Machine-learning estimates, not calculations

pyrite-type PdSb2(110) on a tetragonal CuAlS2(110) substrate | ML-r2SCAN+rVV10 (remark: this method failed a lab check: work of separation) | work of separation 0.95 J/m²
cubic MgPd(111) on an antiperovskite Ti3AlC(111) substrate | ML-r2SCAN+rVV10 | work of separation 3.31 J/m²